BaPd2SbAs (space group R-3m) by ML-DFT-r2SCAN -> rigidity modulus 25.9 GPa
BiMg2SbO6 (space group #146) by ML-r2SCAN+U -> rigidity modulus 73 GPa
As5SGe4 (space group #123) by ML-r2SCAN+rVV10 -> rigidity modulus 40.5 GPa
Na5Ca4Sn5Te16 (space group #64) by ML-DFT-r2SCAN -> rigidity modulus 11.7 GPa
TlHgBrF2 (space group #11) by ML-r2SCAN+rVV10 -> rigidity modulus 8.5 GPa
Sc2N (space group #81) by ML-r2SCAN+D4 -> rigidity modulus 66 GPa
D019 Mg3Al by ML-DFT-r2SCAN -> rigidity modulus 21.9 GPa
Y3Lu3In4B2O18 (space group #2) by ML-DFT-r2SCAN -> rigidity modulus 66 GPa
SrThOs4B4 (space group #22) by ML-DFT-r2SCAN -> rigidity modulus 74 GPa
LiLu2AgBa8S12 (space group #2) by ML-DFT-r2SCAN -> rigidity modulus 26.4 GPa
Cs2Mg(SCN)4·2H2O (space group #15) by ML-r2SCAN+rVV10 -> rigidity modulus 7.8 GPa
Na12Fe4NbO3(HPO4)3(PO4)4(OH) (space group P1) by ML-r2SCAN+U -> rigidity modulus 33.1 GPa
Ca3AgBe3Ge2 (space group #189) by ML-r2SCAN+rVV10 -> rigidity modulus 42.7 GPa
V4N5 (space group #87) by ML-DFT-PBEsol -> rigidity modulus 182 GPa
GaAlS3 (space group #36) by ML-r2SCAN+rVV10 -> rigidity modulus 26.4 GPa
CoRuIn2 (space group #123) by ML-DFT-r2SCAN -> rigidity modulus 76 GPa
Sc5In2Si (space group #140) by ML-DFT-r2SCAN -> rigidity modulus 41.4 GPa
Hf4SiP3 (space group #187) by ML-DFT-PBEsol -> rigidity modulus 82 GPa
TaTcCr2 (space group #225) by ML-DFT-r2SCAN -> rigidity modulus 120 GPa
Ba9La2Zr6O23F2 (space group #139) by ML-DFT-r2SCAN -> rigidity modulus 66 GPa
Ti6Os2Br8N15 (space group #107) by ML-DFT-r2SCAN -> rigidity modulus 23.1 GPa
ScNbO4 (scandium niobate) (space group #59) by ML-r2SCAN+U -> rigidity modulus 71 GPa
Rh2Ir (space group #63) by ML-DFT-r2SCAN -> rigidity modulus 173 GPa
Ba3Sc2Cr2As2O5 (space group #139) by ML-DFT-r2SCAN -> rigidity modulus 46.0 GPa
AgGeAsS (space group Pca21) by ML-r2SCAN+rVV10 -> rigidity modulus 21.4 GPa
Ba2LaNbO6 (space group #12) by ML-DFT-r2SCAN -> rigidity modulus 43.0 GPa
Ti2Al6V3Cr18Mo6 (space group #123) by ML-DFT-r2SCAN -> rigidity modulus 93 GPa
Ta3Nb2Zn5Ni3Pd2Pt5 (space group #186) by ML-DFT-r2SCAN -> rigidity modulus 73 GPa
TbNiAl (space group #189) by ML-DFT-r2SCAN -> rigidity modulus 37.3 GPa
Ca7Zn8InCu8 (space group #2) by ML-DFT-r2SCAN -> rigidity modulus 22.9 GPa
Ag3Bi3SiS8 (space group R-3m) by ML-DFT-r2SCAN -> rigidity modulus 19.5 GPa
WTe7O24 (space group P-1) by ML-DFT-r2SCAN -> rigidity modulus 109 GPa